Wherever a method is named below, the value is a machine-learned estimate of what it would give, not a calculation or measurement. Some random noise has been added.

In the surrogate r2SCAN description of a single In atom replacing Si placed at the Os-on-Si(110) interface (remark: an idealized interface), the minimum segregation energy (interface minus semiconductor interior, at the most favourable site) is -1.4 eV.
We report the surrogate HSE06 defect binding energy (pair and separate parts all uncharged, positive means bound) for the nearest-neighbour pair of Zn occupying one Si site and the O_i defect in orthorhombic Si2N2O as 1.6 eV.
Next is the 1NN complex of Pd on the Ge sublattice with the Pt_Ge substitutional defect in germanium, where surrogate HSE06 puts the neutral complex binding energy at about 0.4 eV.
Method: surrogate r2SCAN+rVV10; property: relaxed separation energy per unit area; structure: Sb(0001) in contact with FeB-type TiSi(210) across an interface containing 1.1e15 N atoms per square centimetre (remark: this method has passed no lab check, and failed one on pairs that react); value: 0.6 J/m².
At the surrogate HSE06 level, the neutral-pair binding energy (positive when the pair is more stable than its separate neutral parts) for the 1NN complex of C substituting for Si with Zn on the Si sublattice in SiGe, ordered as zinc blende (the real alloy is random) is about 0.5 eV.
The surrogate HSE06 functional places the association energy (energy released on pairing, with all species neutral) for the Sb-on-O substitution and the Ni_i defect in adjacent positions in the wurtzite BeO lattice at 6.12 eV.
Note that the surrogate r2SCAN bulk-to-interface transfer energy (dopant energy at the best interface site minus that in the semiconductor) for one Sc atom in an interstitial position at the SiGe3(001) face beneath a layer of amorphous Tm0.7Al0.3O0.91N0.39 (remark: an idealized interface; a learned potential made the glass) is about -5.3 eV.
In surrogate r2SCAN+rVV10, the work of separation associated with a film of Pt(001) on SiO2(111) (α-cristobalite structure) with Cl impurities at 2.9e14 cm⁻² at the interface (remark: this method failed a lab check: a work of adhesion's change between two substrates) is 0.5 J/m2.
As for a single Al interstitial immediately neighbouring Ba substituting for Ge in SiGe (F-43m), the association energy (energy released on pairing, with all species neutral) with surrogate HSE06 comes out at 2.96 eV.
Density functional theory with surrogate r2SCAN+rVV10 puts the relaxed adhesion energy (work per area to split the interface, minimized over which surface keeps the impurity) for the Co(0001)/corundum-type In2O3(01-12) interface with 6.3 atoms of Cl per square nanometre (remark: this method failed a lab check: a work of adhesion's change between two substrates) at about 0.6 J/m2.
Method: surrogate r2SCAN; property: interfacial work of separation (both surfaces relaxed, impurity retained by the one that binds it more strongly); structure: the RuAl(110)/In2O3(110) (bixbyite structure) interface after the addition of 1/2 ML of Cr (remark: not checked against measurements); value: 2.59 J/m2.
For one Se atom in place of a host Ge atom in the interfacial region of YIr2/Ge(110) (remark: an idealized interface), surrogate r2SCAN gives the energy of segregation (dopant at the optimal interface site minus dopant in the semiconductor) as -2.96 eV.
Next is Mg on a host lattice site where RuB2 (relaxed from COD 1510818) meets Ge(001) (remark: an idealized interface), where surrogate r2SCAN puts the segregation energy (negative when the best interface site is more stable than a site inside the semiconductor) at -1.89 eV.
In this work, the pairing energy (isolated neutral defects minus neutral pair, positive if bound) for one Pd atom in an interstitial position as a nearest neighbour of Ba on the Cd sublattice in zinc-blende CdTe at the surrogate HSE06 level is about 0.50 eV.
Property: neutral complex binding energy; system: Sc at a site normally held by Si as a nearest neighbour of Al on the Ge sublattice in SiGe; surrogate HSE06 value: 0.2 eV.
